{"compound": "Hf6Al3Tc2Pt3N", "space_group": "I-4m2", "system": "neutral Pt vacancy, Pt-rich", "method": "ML-DFT (r2SCAN)", "E_form [eV]": 4.13}
{"compound": "W2B", "space_group": "I4/mcm", "system": "neutral W vacancy, W-rich", "method": "ML-DFT (r2SCAN)", "E_form [eV]": 2.50}
{"compound": "Sn2Hg3Fr2S8", "space_group": "P-1, #2", "system": "neutral missing Fr atom (VFr), μ_Fr at the Fr-rich limit", "method": "ML-r2SCAN+rVV10", "E_form [eV]": 4.31}
{"compound": "NaK2As", "space_group": "P63/mmc, #194", "system": "neutral missing Na atom (VNa), μ_Na at the Na-rich limit", "method": "ML-r2SCAN+rVV10", "E_form [eV]": 1.15}